Estimated by a model fitted to DFT

Within ML-r²SCAN+rVV10, a film of orthorhombic CoAsS(010) on monoclinic ZrSe3(001) is found to have a work of separation of 0.28 J/m2. a film of tetragonal CuAu(001) on tetragonal MgF2(100) was studied in ML-r²SCAN+rVV10 (remark: this method failed a lab check: work of separation), where its work of separation equals 0.52 J/m2. a film of tetragonal ZrH2(101) on orthorhombic CaSO4(001) was studied in ML-r²SCAN+rVV10 (remark: this method failed a lab check: work of separation), where its work of separation equals 0.44 J/m2. a film of cubic ScAl3(100) on orthorhombic FeP2(010) was studied in ML-r²SCAN+rVV10 (remark: this method failed a lab check: work of separation), where its work of separation equals 2.22 J/m2. Ir(111) in contact with rhombohedral trifluoride-type AlF3(11−20) was studied in ML-r²SCAN+rVV10 (remark: this method failed a lab check: a work of adhesion's change between two substrates), where its work of separation equals 0.3 J/m2. a film of trigonal CaZn2P2(0001) on B1 LiF(100) was studied in ML-r²SCAN+rVV10, where its work of separation equals 0.41 J/m2. a film of monoclinic Nb2Se(001) on cubic LaH2(110) was studied in ML-r²SCAN+rVV10, where its work of separation equals 1.08 J/m2. Within ML-r²SCAN+rVV10, Fm-3m NaBr(110) on Fd-3m ZnRh2O4(100) is found to have a work of separation of 0.91 J/m2. Al(001) in contact with fluorite-type SrF2(111) was studied in ML-r²SCAN+rVV10 (remark: this method failed a lab check: a work of adhesion's change between two substrates), where its work of separation equals 0.35 J/m2. Within ML-r²SCAN+rVV10, Fm-3m Al(100) on Pm-3m Sr3BiN(100) (remark: this method failed a lab check: work of separation) is found to have a work of separation of 1.34 J/m2. a film of half-Heusler ZrCoBi(100) on tetragonal Sr2TiO4(001) was studied in ML-r²SCAN+rVV10, where its work of separation equals 1.03 J/m2. a film of hexagonal Zr3Al3C5(0001) on orthorhombic YGe3(010) was studied in ML-r²SCAN+rVV10, where its work of separation equals 2.76 J/m2. a film of orthorhombic P(010) on tetragonal HgCdTe2(112) [zincblende (110)] was studied in ML-r²SCAN+rVV10, where its work of separation equals 0.23 J/m2. a film of orthorhombic YAlO3(001) on cubic PbSe(110) was studied in ML-r²SCAN+rVV10, where its work of separation equals 0.76 J/m2. Within ML-r²SCAN+rVV10, a film of orthorhombic Nb2B3(010) on monoclinic LuNbO4(110) (remark: this method failed a lab check: work of separation) is found to have a work of separation of 1.45 J/m2. Within ML-r²SCAN+rVV10, a film of tetragonal Ti5Te4(100) on tetragonal InGaAs2(100) [zincblende (110)] (remark: this method failed a lab check: work of separation) is found to have a work of separation of 0.43 J/m2. Within ML-r²SCAN+rVV10, a film of tetragonal CuMnAs(001) on palmierite-type Ba3V2O8(01-12) (remark: this method failed a lab check: work of separation) is found to have a work of separation of 0.84 J/m2. a film of A15 Nb3Au(111) on fcc Cu(111) was studied in ML-r²SCAN+rVV10, where its work of separation equals 3.38 J/m2. a film of rhombohedral HgIn(01-12) on L12 ScRh3(111) was studied in ML-r²SCAN+rVV10, where its work of separation equals 2.65 J/m2. Within ML-r²SCAN+rVV10, a film of tetragonal TiAlN2(110) [rock salt (100)] on monoclinic Ga2O3(100) (remark: this method failed a lab check: work of separation) is found to have a work of separation of 2.89 J/m2. Within ML-r²SCAN+rVV10, a film of MAX-phase Zr2InN(0001) on tetragonal Ba2CaWO6(101) (remark: this method failed a lab check: work of separation) is found to have a work of separation of 0.78 J/m2. a film of orthorhombic CoB(001) on cubic SrS(100) was studied in ML-r²SCAN+rVV10 (remark: this method failed a lab check: work of separation), where its work of separation equals 1.11 J/m2. Within ML-r²SCAN+rVV10, Pm-3n Nb3Au(100) on P63mc BeO(10-10) (remark: this method failed a lab check: work of separation) is found to have a work of separation of 1.34 J/m2. a film of cubic YZn(100) on rhombohedral LiPb(10-11) was studied in ML-r²SCAN+rVV10, where its work of separation equals 2.48 J/m2. Within ML-r²SCAN+rVV10, Cmcm TaB(010) on Pa-3 MgSe2(110) (remark: this method failed a lab check: work of separation) is found to have a work of separation of 3.35 J/m2. Within ML-r²SCAN+rVV10, a film of hexagonal Ti2GaC(0001) on sulvanite-type Cu3VSe4(100) (remark: this method failed a lab check: work of separation) is found to have a work of separation of 2.64 J/m2. Within ML-r²SCAN+rVV10, a film of tetragonal FeNi(100) on tetragonal CuGaS2(110) (remark: this method failed a lab check: work of separation) is found to have a work of separation of 1.96 J/m2. a film of hexagonal FeSn(0001) on cubic MgSe(100) was studied in ML-r²SCAN+rVV10 (remark: this method failed a lab check: work of separation), where its work of separation equals 0.95 J/m2. Within ML-r²SCAN+rVV10, a film of trigonal Ag2F(10-10) on cubic ZnS(110) (remark: this method failed a lab check: work of separation) is found to have a work of separation of 0.86 J/m2. Within ML-r²SCAN+rVV10, P4/mmm TiAlN2(110) [rock salt (100)] on R-3m KDyS2(10-14) (remark: this method failed a lab check: work of separation) is found to have a work of separation of 1.05 J/m2. a film of cubic ZrRu(100) on tetragonal CuAlS2(110) was studied in ML-r²SCAN+rVV10 (remark: this method failed a lab check: work of separation), where its work of separation equals 2.33 J/m2. a film of hexagonal CuS(0001) on hexagonal NbB2(11-20) was studied in ML-r²SCAN+rVV10, where its work of separation equals 2.4 J/m2.